Output of a DFT surrogate for materials that may not exist (not calculations)

Q: What does ML-r2SCAN+U on a learned potential's paths give for O diffusion via vacancies in DyCrO4 zircon (path: the easiest)?
A: The Em is 0.67 eV.

Task: estimate the ML-r2SCAN on a learned potential's paths result for interstitial Co (Co_i) diffusion in hexagonal DyMnCo4 in P6_3mc (path: the easiest).
Answer: Em 0.36 eV

Q: What does ML-HSE06 on a learned potential's paths give for interstitial Se (Se_i) diffusion in trigonal Rb2Ag2Bi2P4Se13 in P3m1 (path: the easiest)?
A: The Em is 0.58 eV.

Q: What does ML-HSE06 on a learned potential's paths give for Hg diffusion via vacancies in monoclinic HgWO4 in P2/c (ion charge: 2, path: the easiest)?
A: The Em is 1.08 eV.

Q: What does ML-HSE06 on a learned potential's paths give for interstitial Ba (Ba_i) diffusion in tetragonal BaMoO4 in I4_1/a (ion charge: 2, path: the easiest)?
A: The Em is 0.16 eV.

Q: What does ML-HSE06 on a learned potential's paths give for Si diffusion via vacancies in hexagonal FeSi8As8Pt in P-6 (ion charge: 3, path: the easiest)?
A: The Em is 1.34 eV.

Q: What does ML-HSE06 on a learned potential's paths give for Sr diffusion via vacancies in orthorhombic SrCu2O3 in Cmmm (ion charge: 2, path: the easiest)?
A: The Em is 2.54 eV.

Task: estimate the ML-HSE06 on a learned potential's paths result for Se migration by the vacancy mechanism in AgCuZrSe3 in P21/m (charge: -2, path: the easiest).
Answer: Em 1.01 eV

Task: estimate the ML-r2SCAN on a learned potential's paths result for K diffusion via vacancies in monoclinic KTaOCl4 in C2 (ion charge: 2, path: the easiest).
Answer: Em 0.82 eV

Q: What does ML-r2SCAN on a learned potential's paths give for O diffusion via vacancies in pyrochlore Nd2Zr2O7 (ion charge: -2, path: the easiest)?
A: The Em is 0.68 eV.

Q: What does ML-HSE06 on a learned potential's paths give for Sc diffusion via vacancies in orthorhombic Sc12B4P3N21 in Imm2 (ion charge: 2, path: the easiest)?
A: The Em is 2.29 eV.

Q: What does ML-r2SCAN on a learned potential's paths give for Ba diffusion via vacancies in tetragonal Ba2Zn2OSe2Cl2 in I4/mmm (ion charge: 2, path: the easiest)?
A: The Em is 1.38 eV.

Q: What does ML-r2SCAN on a learned potential's paths give for Ga diffusion via vacancies in cubic GaN in Fm-3m (ion charge: 3, path: the easiest)?
A: The Em is 1.50 eV.

Task: estimate the ML-r2SCAN on a learned potential's paths result for O migration by the vacancy mechanism in Nb2O5 in C2/m (charge: -2, path: the easiest).
Answer: Em 0.81 eV

Q: What does ML-r2SCAN on a learned potential's paths give for Mg migration by the interstitial mechanism in MgPo in F-43m (charge: 2, path: the easiest)?
A: The Em is 0.57 eV.

Task: estimate the ML-r2SCAN on a learned potential's paths result for Pd diffusion via vacancies in tetragonal SrBePdO3 in P4_2/mmc (ion charge: 3, path: the easiest).
Answer: Em 1.74 eV

Task: estimate the ML-HSE06 on a learned potential's paths result for H migration by the vacancy mechanism in C12H16O3 in P-1 (charge: 2, path: the easiest).
Answer: Em 0.67 eV

Task: estimate the ML-r2SCAN+rVV10 on a learned potential's paths result for Pb diffusion via vacancies in tetragonal PbSe in P4/nmm (ion charge: 2, path: the easiest).
Answer: Em 0.98 eV

Task: estimate the ML-r2SCAN on a learned potential's paths result for Ni diffusion via vacancies in tetragonal TlNi4Si2 in P4_2/mnm (path: the easiest).
Answer: Em 1.01 eV

Q: What does ML-r2SCAN on a learned potential's paths give for interstitial Sr (Sr_i) diffusion in monoclinic SrTa(VO4)2 in C2/m (ion charge: 2, path: the easiest)?
A: The Em is 1.23 eV.

Q: What does ML-HSE06 on a learned potential's paths give for Ag migration by the vacancy mechanism in C14H14AgI5O3 in P2/c (charge: 1, path: the easiest)?
A: The Em is 0.72 eV.

Q: What does ML-HSE06 on a learned potential's paths give for interstitial O (O_i) diffusion in orthorhombic GdTaO3 in Pnma (ion charge: -2, path: the easiest)?
A: The Em is 0.56 eV.

Q: What does ML-r2SCAN on a learned potential's paths give for N migration by the interstitial mechanism in TiVO4(NO3) in P21/c (charge: 2, path: the easiest)?
A: The Em is 1.21 eV.

Task: estimate the ML-HSE06 on a learned potential's paths result for Cr diffusion via vacancies in tetragonal BiMnCrO6 in P4_2nm (ion charge: 3, path: the easiest).
Answer: Em 2.93 eV

Q: What does ML-HSE06 on a learned potential's paths give for interstitial Rb (Rb_i) diffusion in triclinic CsRbIn2Te2W3S16 in P1 (ion charge: 1, path: the easiest)?
A: The Em is 0.45 eV.

Task: estimate the ML-r2SCAN on a learned potential's paths result for O diffusion via vacancies in tetragonal BiCu4O4 in I4/mmm (path: the easiest).
Answer: Em 0.76 eV

Task: estimate the ML-HSE06 on a learned potential's paths result for Mg diffusion via vacancies in triclinic Mg29Zn3Te7Se21S4 in P1 (ion charge: 2, path: the easiest).
Answer: Em 0.81 eV

Q: What does ML-r2SCAN on a learned potential's paths give for interstitial Ca (Ca_i) diffusion in tetragonal CaPtBN in P4/nmm (path: the easiest)?
A: The Em is 1.02 eV.

Task: estimate the ML-r2SCAN on a learned potential's paths result for B diffusion via vacancies in triclinic Ag23InBAs7S32 in P1 (ion charge: 1, path: the easiest).
Answer: Em 1.50 eV

Task: estimate the ML-HSE06 on a learned potential's paths result for interstitial Cd (Cd_i) diffusion in tetragonal BeCdTe2 in P-4m2 (ion charge: 2, path: the easiest).
Answer: Em 0.28 eV

Task: estimate the ML-r2SCAN+U on a learned potential's paths result for interstitial Lu (Lu_i) diffusion in monoclinic Lu5W2O12 in C2 (ion charge: 3, path: the easiest).
Answer: Em 2.03 eV

Task: estimate the ML-r2SCAN+rVV10 on a learned potential's paths result for Br diffusion via vacancies in hexagonal Ca4HfTa2Br6O8 in P6_3mc (ion charge: -1, path: the easiest).
Answer: Em 0.73 eV